Surrogate-model predictions

Within surrogate r²SCAN, sodium diffusing interstitially in rhombohedral lithium tantalate (R3c, no. 161) (q=+1) is found to have a migration barrier of 1.75 eV.

Within surrogate HSE06, palladium diffusing interstitially in cadmium telluride (CdTe) (q=+2) is found to have a migration barrier of 0.8 eV.

Within surrogate HSE06, Ag on Ga's site next to a vacancy of In in InGaZnO4 (P2/m) (an ordered alloy) is found to have a binding energy of the complex (> 0 is attractive) for (Ag$_\text{Ga}$–V$_\text{In}$)$^{-1}$ from Ag$_\text{Ga}^{-1}$ + V$_\text{In}^{0}$ of 0.94 eV.

A Ni$_\text{i}$-Ge$_\text{Si}$ pair in silicon (Si) was studied in estimated HSE06, where its binding energy of the complex (> 0 is attractive) for neutral defects equals -0.07 eV.

A V$_\text{Ga}$-Te$_\text{N}$ pair in gallium nitride (GaN) was studied in surrogate HSE06, where its binding energy of the complex (> 0 is attractive) for n-type limit, E$_F$ = E$_c$ equals 3.74 eV.

Within surrogate HSE06, a Te$_\text{Si}$-Si$_\text{C}$ pair in 4H-silicon carbide is found to have a binding energy of the complex (> 0 is attractive) for (Si$_\text{C}$–Te$_\text{Si}$)$^{+2}$ from Si$_\text{C}^{0}$ + Te$_\text{Si}^{+2}$ of 0.53 eV.

Within ML-estimated HSE06, Bi on Ge's site next to interstitial N in diamond-cubic Ge (Fd-3m) is found to have a binding energy of the complex (> 0 is attractive) for (Bi$_\text{Ge}$–N$_\text{i}$)$^{+1}$ from Bi$_\text{Ge}^{+1}$ + N$_\text{i}^{0}$ of 0.35 eV.

A Be$_\text{i}$-Sr$_\text{Al}$ pair in α-aluminum oxide was studied in surrogate HSE06 (remark: shallow levels aren't counted), where its E(+1/−1) - E$_{VBM}$ equals 6.38 eV.